ML-r²SCAN+rVV10 gives Cmcm CaAg(001) on P21/c TaON(11-1) (remark: this method failed a lab check) a work of separation of 1.58 J/m^2.